Machine-learning estimates, not calculations

We ran ML-predicted r²SCAN+rVV10 on P6222 TaGe2(0001) on Pmmn TaNi3(100) and found that its work of separation (WoS) is 4.19 J/m².